* Pd2SnCuFe5 (space group P-62m): ML-DFT (r2SCAN) K0 150 GPa
* Ga0.1875In0.8125P/In0.1875Al0.8125As0.4375P0.5625 interface (substrate: InP(001)): ML-HSE06+SOC (remark: this method failed a lab check) conduction band offset of In0.1875Al0.8125As0.4375P0.5625 with respect to In0.8125Ga0.1875P 0.20 eV
* C7H3Li2NO4 (space group C2/c), (010) surface: ML-r²SCAN+rVV10 surface energy γ 0.28 J m⁻²
* monolayer WSSe (Se side down) on Cu(100): ML-r²SCAN+rVV10 with HSE06 band edges (remark: this method failed a lab check) electron barrier height 0.86 eV
* amorphous Co62Si15Zr23: ML-DFT (r2SCAN) (remark: a learned potential made the glass; the modulus is about 15% above a fully relaxed glass's) elastic modulus 145 GPa
* Er2Zr3N6 (space group C2/m), neutral N vacancy, N-rich: ML-DFT (r2SCAN) defect formation energy 2.93 eV
* Ta3Eu5Sb2O20 (space group C2/c): ML-DFT (r2SCAN) K0 164 GPa
* Nb3N2 (space group Immm): ML-DFT (r2SCAN) K0 273 GPa
* MgAs4 (space group P41212), point defect C_As: ML-r²SCAN with HSE06 band edges (remark: further charges may be stable) (-1/0) level relative to the valence band maximum 0.48 eV
* non-crystalline ZnO-Ga2O3-SnO2-P2O5 (19.5 mol% Ga2O3, 18.9 mol% SnO2 and 6.3 mol% P2O5, balance ZnO): ML-DFT (r2SCAN) (remark: a learned potential made the glass) total dielectric constant (electronic + ionic) 11.7
* AuTlCl2 (space group R-3m): ML-r²SCAN+rVV10 electron effective mass 0.57 m_0
* non-crystalline Ge0.87Al0.13O1.43N0.34: ML-DFT (r2SCAN) (remark: a learned potential made the glass) predicted band gap including tail states 2.87 eV